Estimates for ideal, clean interfaces

estimated r²SCAN+rVV10 run on Fm-3m Rh2P(110) on Pnma SrNbO3(010) finished: ideal work of separation = 2.1 J/m2
estimated r²SCAN+rVV10 run on LaRh2 (111) [Fd-3m]/CsS (010) [Immm] junction (remark: this method failed a lab check: work of separation) finished: ideal work of separation = 1 J/m2
estimated r²SCAN+rVV10 run on RbDyO2 (0001) [R-3m]/La2O3 (0001) [P-3m1] junction finished: ideal work of separation = 0.2 J/m2
estimated r²SCAN+rVV10 run on Ru (0001) [P6_3/mmc]/MgI2 (0001) [P-3m1] junction (remark: this method failed a lab check: work of separation) finished: ideal work of separation = 0.5 J/m2